# Values estimated by a neural network for possibly hypothetical materials

ML-r2SCAN meta-GGA run on antiperovskite Ti3InN finished: K0 = 160 GPa